These calculated values have been blurred a little, so none is exact.

The shift of the electron barrier obtained with approximate HSE06 + SOC for sample 3 of the a-Ti0.50(Si,Ge)0.50/Si0.5Ge0.5 contact stack with Sb in place of Si in the amorphous layer (site 4, coordination shell of 5 Ti, 1 Ge and 1 Si) is 0.2 eV.
The value we adopt for the approximate HSE06 binding energy (positive if they attract) (between neutral defects) of N on C's site next to a vacancy of Si in 4H-SiC (P63mc) (remark: N_C–v_Si can rearrange into a lower defect; v_Si can rearrange into a lower defect) is about 3.6 eV.
Approximate HSE06 transition level above valence band (+2/+1) for the complex formed by fluorine at the oxygen position and yttrium at the germanium position (F_{O}–Y_{Ge}) in α-quartz GeO2 (remark: the host may rearrange around F_O–Y_Ge(+2)): 0.38 eV.
For a system consisting of HfAl3 on 3C-SiC(110) (remark: this method failed its lab check), the approximate r2SCAN with HSE06 band edges electron barrier is about 0.72 eV.
The approximate HSE06 data give the binding energy (positive if they attract) (Mg_Si(0) + P_C(+1) → Mg_Si–P_C(+1)) for the complex formed by magnesium at the silicon position and phosphorus at the carbon position (Mg_{Si}–P_{C}) in 4H-SiC as about 0.47 eV.
The hole barrier for crystalline Ni3Ir on amorphous ZrO2 (remark: a learned potential made the glass; doubtful), according to approximate r2SCAN with HSE06 band edges, is about 3.07 eV.
In this work, the segregation energy (from the interior of Si) for the Cl interstitial at the interface between the Si layer and the underlying Si0.75Ge0.25(001) (0.83 x 10^14 cm^-2) (remark: the alloy is an ordered stand-in) at the approximate r2SCAN level is about 0.06 eV.
With the approximate HSE06 functional, the metastable transition level below conduction band (+1/0) for the complex formed by strontium at the zirconium position and the hydrogen interstitial (Sr_{Zr}–H_{i}) in monoclinic ZrO2 (P21/c, No. 14) (remark: the host may rearrange around Sr_Zr–H_i(+1)) works out to 3.55 eV.
[approximate HSE06] The metastable transition level below conduction band (+1/0) for the complex formed by carbon at the oxygen position and zirconium at the hafnium position (C_{O}–Zr_{Hf}) in orthorhombic HfO2 (Pca21, No. 29) is 3.1 eV.
The predicted metastable transition level below conduction band (-2/-3) for a zinc divacancy (Va_{Zn}–Va_{Zn}) in monoclinic ZnGaInO4 (P2/m, No. 10, modeled as an ordered alloy) (remark: v_Zn–v_Zn can rearrange into a lower defect), using approximate HSE06, is 1.1 eV.
Note that the approximate r2SCAN+rVV10 work of separation for a P63/mmc NbSe2 (0001)/P63/mmc ZrNi3 (0001) stack is about 2.33 J/m².
